# A fitted model's guesses

ML-r2SCAN+rVV10 with HSE06 band edges run on cubic NbRh3(100) contact on tetragonal GeO2(100) (remark: this method failed a lab check) finished: Schottky barrier height for electrons = 0.3 eV